Source of all values: a machine-learned model estimating the named method's output, not calculations or measurements. Some random noise has been added.

Density functional theory with ML-r2SCAN+rVV10 puts the relaxed film-substrate work of separation for Be(0001) on Mo-ended rhombohedral MoB2-type MoB2(0001) with 0.14 ML of F trapped beneath the film (remark: this method has passed no lab check, and failed one on pairs that react) at 2.5 J/m2.
Within the ML-r2SCAN approximation, the segregation energy (final minus initial energy as the dopant leaves the semiconductor interior for the best interface site) for a single vanadium interstitial placed at the LaSe-on-SiGe(001) interface (remark: an idealized interface) takes the value -1.4 eV.
Q: What is the ML-HSE06 pair binding strength (energy by which the neutral pair lies below its separate neutral constituents) for the F adatom immediately neighbouring the Mn adatom in monolayer MoS2? A: 4.38 eV.
For a system consisting of the Ag(111)/B-ended aluminium diboride-type TaB2(0001) interface with a sheet density of 6.9e14 F atoms per cm² (remark: not checked against measurements), the ML-r2SCAN work of adhesion (energy per area to part the interface into relaxed surfaces, leaving the impurity where the energy is lower) is about 0.91 J/m2.
For W on Si(110) with the Ga-on-Si substitution at the interface (remark: an idealized interface), the segregation energy (negative when the best interface site is more stable than a site inside the semiconductor) expected from ML-r2SCAN is -0.74 eV.
ML-r2SCAN+rVV10 puts the work of separation (relaxed, with the impurity staying on whichever surface gives the lower energy) for the Sn(100)/HfN(001) (rock salt structure) interface after the addition of Si at 0.25 monolayer coverage (remark: this method has passed no lab check, and failed one on pairs that react) at about 1.5 J/m2.
